Predictions of a model fitted to DFT (not calculations).

[ML-r2SCAN] VPd3 on AlGaN2(0001): areal energy density of the interface = 1.40 J m⁻²
[ML-r2SCAN] boron phosphide (110) with a lanthanum monosilicide overlayer: areal energy density of the interface = 0.37 J m⁻²
[ML-r2SCAN] boron arsenide (110) with a PtSn overlayer: areal energy density of the interface = 1.33 J m⁻²
[ML-r2SCAN] CdZnTe2 (001) with a cobalt overlayer: areal energy density of the interface = 2.01 J m⁻²